ML-r2SCAN+rVV10 predicts that KCu2SbO4 in I-42m has a V/N of 15 Å^3/atom.
ML-DFT-HSE06 gives ordered Na0.5K0.5O in C2/m a V/N of 15 Å^3/atom.
ML-DFT-r2SCAN gives Y3PdZn2Mg3 in P-62m a V/N of 22 Å^3/atom.
ML-DFT-r2SCAN predicts that ScIr2B6 in Cmmm has a V/N of 9.5 Å^3/atom.